Machine-learning estimates, not calculations

Calculations on Ba(110) on an InTaO₄(1̄11) substrate with estimated r2SCAN+rVV10 (remark: this method failed a lab check: a work of adhesion's change between two substrates) yield a W_sep of 2.38 J/m^2.

Calculations on BaMg₂Sb₂(0001) (P3̄m1) deposited on RbErS₂(0001) (R3̄m) with estimated r2SCAN+rVV10 yield a W_sep of 0.2 J/m^2.

With estimated r2SCAN+rVV10, we obtain for SrTiO₃(100) (Pm3̄m) deposited on BaMoO₄(112) (I4₁/a) a W_sep of 0.83 J/m^2.

With estimated r2SCAN+rVV10, we obtain for I4/mcm CoSn2(100) on P21/m V2O5(001) (remark: this method failed a lab check: work of separation) a W_sep of 0.88 J/m^2.

With estimated r2SCAN+rVV10, we obtain for MgSiAs₂(100) (I4̄2d) deposited on Ba₃Nb₂O₈(0001) (R3̄m) a W_sep of 1.18 J/m^2.

Calculations on PtS(001) (P4₂/mmc) deposited on BAs(100) (F4̄3m) with estimated r2SCAN+rVV10 yield a W_sep of 1.38 J/m^2.

With estimated r2SCAN+rVV10, we obtain for TaRu(111) (P4/mmm) deposited on Pd₂B(101) (Pnnm) a W_sep of 4.05 J/m^2.

With estimated r2SCAN+rVV10, we obtain for P6/mmm FeSn(0001) on P63/mmc VP(10-10) a W_sep of 3.07 J/m^2.

With estimated r2SCAN+rVV10, we obtain for Fe₃Al₂Si₄(021) (Cmcm) deposited on ZnGeAs₂(110) (I4̄2d) (remark: this method failed a lab check: work of separation) a W_sep of 1.73 J/m^2.

With estimated r2SCAN+rVV10, we obtain for CaSnO₃(100) (Pnma) deposited on BiO₂(100) (C2/c) a W_sep of 0.8 J/m^2.

With estimated r2SCAN+rVV10, we obtain for Ir(001) on W2C(101) (ζ-Fe2N structure) (remark: this method has passed no lab check, and failed one on pairs that react) a W_sep of 5.38 J/m^2.

Calculations on Ni₃B(001) (Pnma) deposited on Cu(110) (Fm3̄m) with estimated r2SCAN+rVV10 yield a W_sep of 3.72 J/m^2.

Calculations on InAs(100) (F4̄3m) deposited on MgO(100) (Fm3̄m) with estimated r2SCAN+rVV10 yield a W_sep of 0.62 J/m^2.

With estimated r2SCAN+rVV10, we obtain for CoB(001) (Pnma) deposited on Li(110) (Im3̄m) a W_sep of 2.62 J/m^2.

Calculations on Ti₃Se₄(101̄0) (P6₃/m) deposited on BaTiF₆(011̄2) (R3̄m) with estimated r2SCAN+rVV10 (remark: this method failed a lab check: work of separation) yield a W_sep of 0.91 J/m^2.

Calculations on Na(100) (Im3̄m) deposited on Mn₅Ge₃(101̄0) (P6₃/mcm) with estimated r2SCAN+rVV10 yield a W_sep of 1.14 J/m^2.

With estimated r2SCAN+rVV10, we obtain for P-62m Pt2Ge(10-11) on I4/m Nb4N5(001) a W_sep of 1.95 J/m^2.

Calculations on P6/mmm LaZn5(10-10) on I-42d CdGeAs2(110) with estimated r2SCAN+rVV10 (remark: this method failed a lab check: work of separation) yield a W_sep of 2.03 J/m^2.

Calculations on Pm-3m LiTl(100) on I-42m Ag2BaGeS4(100) with estimated r2SCAN+rVV10 (remark: this method failed a lab check: work of separation) yield a W_sep of 0.98 J/m^2.

Calculations on ErAs(100) (Fm3̄m) deposited on CsCl(100) (Pm3̄m) with estimated r2SCAN+rVV10 (remark: this method failed a lab check: work of separation) yield a W_sep of 0.53 J/m^2.

Calculations on MgPd(110) (Pm3̄m) deposited on PrAlO₃(101̄4) (R3̄c) with estimated r2SCAN+rVV10 (remark: this method failed a lab check: work of separation) yield a W_sep of 1.42 J/m^2.

With estimated r2SCAN+rVV10, we obtain for NiAl(110) on ZrO2-ended BaZrO3(001) (cubic perovskite structure) (remark: this method failed a lab check: a work of adhesion's change between two substrates) a W_sep of 1.26 J/m^2.

Calculations on Ni(100) (Fm3̄m) deposited on Pt₂Ge(112̄1) (P6̄2m) with estimated r2SCAN+rVV10 yield a W_sep of 3.71 J/m^2.

With estimated r2SCAN+rVV10, we obtain for Im-3m Cs(100) on Pm-3m RuAl(100) a W_sep of 1.39 J/m^2.